# Estimates from a network trained on simulations for materials that may not exist (not calculations)

## Al4Zn5CuSn6Ir [P3m1, #156]
ML-DFT (r2SCAN) results
plasma energy ħω_p: 4.85 eV

## LiIn2 [Immm, #71]
ML-DFT (r2SCAN) results
plasma energy ħω_p: 7.38 eV

## AuMgRh [Pnma, #62], (001) slab
ML-DFT (r2SCAN) results
E_vac − E_F: 4.45 eV

## YTaS4 [P2/c, #13], T/K = 300
ML-r2SCAN+rVV10 results
κ_L (isotopically pure): 3.5 W/m·K

## Zn0.125Cd0.8125Mg0.0625Te/Hg0.5625Cd0.4375Te heterostructure grown on CdTe(110)
ML-HSE06 with spin–orbit coupling results
remark: this method failed a lab check
valence band offset E_v(first layer) − E_v(second layer): -0.31 eV

## Fm-3m CaF2(111) on R-3m B6P(0001)
ML-r2SCAN+rVV10 results
remark: this method failed a lab check
W_sep: 0.88 J/m^2

## CoFe3 [P4/nmm, #129], (001) slab
an ML model of the study of adsorption in HSE06+D4 (starting from r2SCAN+rVV10's structures) results
HSE06+D4 adsorption energy of hydrogen: -0.63 eV

## Li3GaAl2O6 [C2/m, #12]
ML-evGW0 results
predicted E_g: 9.22 eV

## Mg2Si(111) grown on hexagonal BN(0001)
ML-r2SCAN+rVV10 results
remark: this method failed a lab check
W_sep: 0.32 J/m^2

## Sr4P2O(001)/BeSiN2(010)
ML-r2SCAN+rVV10 with HSE06 band edges results
valence band offset E_v(film) − E_v(substrate): 1.98 eV

## Cs2PbPuS4 [P2/m]
ML-r2SCAN+rVV10 results
m_h*: 0.98 m₀

## BaSrBiPt6 [Pm-3m], (111) surface
ML-DFT (r2SCAN) results
E_surf: 0.76 J/m^2

## Mg9Si8N4 [Imma]
ML-DFT (r2SCAN) results
remark: without LO-TO splitting
highest-frequency Γ mode without LO–TO splitting: 753 1/cm

## CdZn2TeSe2 [Cmc21, #36], V_Te defect
ML-r2SCAN with HSE06 band edges results
remark: further charges may be stable
transition level ε(0/-) measured from the VBM: 1.81 eV

## MgScZn2CuHgSe6 [P-1], Mg vacancy, in the growth that favours it most
ML-r2SCAN+rVV10 with HSE06 band edges results
remark: further charges may be stable
defect formation energy at mid-gap: 0.65 eV

## RbCuTeS3 [Pmn21], Te on Rb's site
ML-DD-RSH-CAM results
remark: further charges may be stable
transition level ε(0/-) measured from the VBM: 1.81 eV